Machine-learning estimates for real and hypothetical materials (not calculations)

| crystal | space group | system | method | remark | result |
|---|---|---|---|---|---|
| PuCuS2 | C2, #5 | Ni replacing Cu (Ni(Cu)) | ML-hybrid DFT (HSE06) | further charges may be stable | (+/0) charge transition level above the VBM 0.54 eV |
| La5Si3/β-Ga2O3(100) interface | - | - | ML-DFT (r2SCAN) | - | interfacial energy -3.62 J m-2 |
| Th2Cu3Al4Si2 | Pc, #7 | (001) face | ML-DFT (r2SCAN) | - | work function Φ 4.02 eV |
| C8H12N8O5 | P-1 | (11-1) surface, from the bulk band edges | ML-DFT (r2SCAN) | - | valence band maximum below the vacuum level 6.34 eV |